In place of calculations or measurements, all entries below give a machine-learned model's estimate of what the named method would yield. Some random noise has been added.

[ML-predicted r2SCAN meta-GGA] The relaxed separation work for Pb(111)/Pb-terminated PbTiO3(100) with hydrogen at 0.88 monolayer coverage between film and substrate (remark: not checked against measurements) is 0.05 J/m^2.
The short answer is that the ML-predicted r2SCAN meta-GGA work of adhesion (energy per area to part the interface into relaxed surfaces, leaving the impurity where the energy is lower) for PdSi(011) covered first with a sheet density of 3.2e14 boron atoms per cm² and then with Re(0001) (remark: not checked against measurements) is about 3.05 J/m^2.
Checked the ML-predicted r2SCAN+rVV10 work of separation for ZrC(001) covered first with manganese at an areal density of 6.8 nm^-2 and then with Al3Sc(111) (remark: this method has passed no lab check, and failed one on pairs that react) and got about 3.3 J/m^2.
We consider OsB2(210) coated with Sn(100), with fluorine impurities at 4.2e14 cm⁻² at the boundary (remark: not checked against measurements), for which the ML-predicted r2SCAN meta-GGA relaxed separation work is 0.82 J/m^2.
The ML-predicted r2SCAN meta-GGA prediction for the relaxed interfacial work of separation of Ta(110) bonded to bixbyite-type In2O3(110) with 4.1 atoms/nm² of sulfur in between (remark: not checked against measurements) is 1.7 J/m^2.
We report the ML-predicted r2SCAN meta-GGA work of separation after relaxation for the Co(0001)/baddeleyite-type HfO2(111) interface with chlorine at 3/4 monolayer coverage (remark: not checked against measurements) as about 0.6 J/m^2.
The work of separation (relaxed, with the impurity staying on whichever surface gives the lower energy) that ML-predicted r2SCAN meta-GGA assigns to an interface holding 7.2 atoms of manganese per square nanometre between Pt(001) and WO3(010) (remark: not checked against measurements) is 1.46 J/m^2.
In this work, the work of separation (relaxed, with the impurity staying on whichever surface gives the lower energy) for an interface holding 4.6 atoms of oxygen per square nanometre between Ag(111) and PtCoO2(01-12) (remark: this method has passed no lab check, and failed one on pairs that react) at the ML-predicted r2SCAN+rVV10 level is 1.9 J/m^2.
The ML-predicted r2SCAN meta-GGA prediction for the work of separation (relaxed separated slabs minus the joined interface, per unit area, with the impurity on its preferred side) of the W(110)/N-terminated ε-TaN-type TaN(11-21) boundary decorated with 5.7e14 atoms/cm² of nitrogen (remark: not checked against measurements) is 2.4 J/m^2.
ML-predicted r2SCAN meta-GGA interfacial work of separation for a layer of Rh(001) on a substrate of β-gallia-type Ga2O3(100) with an amount of chlorine equivalent to 1/4 ML sandwiched between them (remark: not checked against measurements): about 0.03 J/m^2.
If ML-predicted r2SCAN+rVV10 is used for an overlayer of Ir(111) on quartz-type GeO2(0001) with oxygen at 11.9 atoms per nm² at the buried interface (remark: this method failed a lab check: a work of adhesion's change between two substrates), the resulting relaxed interfacial work of separation is 0.31 J/m^2.
We report the ML-predicted r2SCAN meta-GGA impurity-modified work of separation for the NiAl(110)/Ta-terminated Ta2B(001) junction incorporating fluorine impurities at 1.2e15 cm⁻² (remark: not checked against measurements) as 0.04 J/m^2.
ML-predicted r2SCAN meta-GGA interfacial work of separation (both surfaces relaxed, impurity retained by the one that binds it more strongly) for the Mo(110)/ε-TaN-type TaN(11-20) interface after the addition of 10.2 atoms of oxygen per square nanometre (remark: not checked against measurements): about 0.3 J/m^2.
The ML-predicted r2SCAN+rVV10 result for the relaxed work of separation of Sn(100) bonded to ZnAl2O4(001) with 9.2e14 manganese atoms per square centimetre in between (remark: this method failed a lab check: a work of adhesion's change between two substrates) is about 1.1 J/m^2.
ML-predicted r2SCAN meta-GGA | an overlayer of Ru(0001) on tungsten carbide-type TaN(10-10) with aluminum at a dose of 8.3e14 cm^-2 at the buried interface (remark: not checked against measurements) | interfacial work of separation | about 2.2 J/m^2
If you need the impurity-modified work of separation for Cu(001) deposited over a sheet density of 1.3e15 chlorine atoms per cm² on Mo2N(001) (remark: not checked against measurements), ML-predicted r2SCAN meta-GGA gives about 2.2 J/m^2.
Here the work of separation after relaxation for an interface holding a sheet density of 1.3e15 sulfur atoms per cm² between Au(001) and ZnF2(110) (remark: not checked against measurements) is given by ML-predicted r2SCAN meta-GGA as about 0.1 J/m^2.
